Neural-network predictions for possibly hypothetical materials (not calculations).

| formula | space group | case | functional | remark | result |
|---|---|---|---|---|---|
| amorphous Sb41S59 | - | - | ML-DFT-r2SCAN | a learned potential made the glass | ε_s 19.8 |
| Pt3Sn (111) bonded to SnO2 (110) | - | - | ML-r2SCAN+rVV10 | this method failed a lab check | reversible work per unit area to separate the interface into two free surfaces 1.48 J/m2 |
| monoclinic B16H6O6 | C2/c | - | ML-r2SCAN+rVV10 | - | hole mass 4.4 m_e |
| HfSc3Sn2Bi6O3 | Pm-3m | - | ML-DFT-r2SCAN | - | G-modulus 14.4 GPa |
| Ca0.5Ba0.5ZrO3/La0.5Bi0.5In0.5Y0.5O3 heterostructure, coherently strained to (001)-oriented LaYO3 | - | - | an ML model of a dielectric-dependent hybrid+SOC | this method failed a lab check | conduction band offset E_c(La0.5Bi0.5In0.5Y0.5O3) − E_c(Ba0.5Ca0.5ZrO3) -0.35 eV |
| monoclinic KSc2Se4 (potassium scandium selenide) | Cm | - | ML-DFT-r2SCAN | - | r2SCAN electronic dielectric constant 6.59 |
| tetragonal K2Na2HgSb2 (potassium sodium mercury antimonide) | P4_2/mbc | for T = 300 K | ML-r2SCAN+rVV10 | - | k_L (no isotope scattering) 1.06 W/(m·K) |
| β-Ga2O3 (010)–CoSi interface | - | - | ML-DFT-r2SCAN | - | interfacial energy γ 1.94 J/m2 |
| amorphous Ag8Si29Se63 | - | - | ML-r2SCAN+rVV10 | a learned potential made the glass | energy of formation from the elements -0.31 eV per atom |
| amorphous Mg14Ge22As39S25 | - | - | an ML model of a learned potential | - | dens. 3.90 g/cm3 |
| C11As12ClP3S2 | P-1 | - | ML-r2SCAN+rVV10 | - | electron effective mass m* 1.10 m_e |
| hexagonal HfMn4Ge6 (hafnium manganese germanide) | P-6m2 | - | ML-DFT-r2SCAN | - | G-modulus 63 GPa |
| ZnO (000-1)–WSi2 interface | - | - | ML-DFT-r2SCAN | - | interfacial energy γ -0.21 J/m2 |
| orthorhombic PdNi8Co3Mg4C4 | Amm2 | - | ML-DFT-r2SCAN | - | G-modulus 75 GPa |
| monoclinic Be9Cu4Ni3Ir16 intermetallic | Pm | (30-2) surface plane | ML-DFT-r2SCAN | - | surface formation energy 2.42 J/m2 |
| amorphous Si46As16Se38 | - | - | ML-r2SCAN+rVV10 | a learned potential made the glass | Young's modulus of elasticity 33.9 GPa |
| amorphous Co50Fe24Ti13B13 | - | - | ML-DFT-r2SCAN | a learned potential made the glass | dens. 7.59 g/cm3 |
| Sn4AsSe3 | I4/mmm | (112) surface | ML-r2SCAN+rVV10 | - | surface formation energy 0.39 J/m2 |
| monoclinic Nb2NiS6 (niobium nickel sulfide) | C2/m | neutral V_Nb, Nb-rich conditions | ML-r2SCAN+rVV10 | - | formation energy 6.04 eV |
| orthorhombic Co3Ga9Al8Y9Sr | Pnma | - | ML-DFT-r2SCAN | - | G-modulus 60 GPa |
| I4/mmm TiAl3 (001) on P6_3/mmc Nb4AlC3 (0001) | - | - | ML-r2SCAN+rVV10 | this method failed a lab check | work per unit area to separate the interface into two free surfaces 4.33 J/m2 |
| monolayer SnSe on VS2 | - | - | ML-r2SCAN+rVV10 with HSE06 band edges | this method failed a lab check | electron barrier height 1.51 eV |
| rhombohedral RbNa2YBr6 (rubidium sodium yttrium bromide) | R3 | - | ML-r2SCAN+rVV10 | - | electron effective mass m* 8.5 m_e |
| amorphous (TiO2)0.853(Al2O3)0.053(ZrO2)0.095 | - | - | ML-r2SCAN with HSE06's shift | a learned potential made the glass; this method failed a lab check | estimated Tauc optical gap 4.05 eV |